Compound & Space group & Case & Functional & Ionization potential [eV] \\
\hline
orthorhombic Fr$_{2}$AgCl$_{3}$(100) slab & Pnma, no. 62 & from the bulk band edges & ML-HSE & 5.70 \\
orthorhombic Sr$_{2}$NbO$_{4}$Cl(110) slab & Pbcm, no. 57 & from the bulk band edges & ML-HSE & 7.49 \\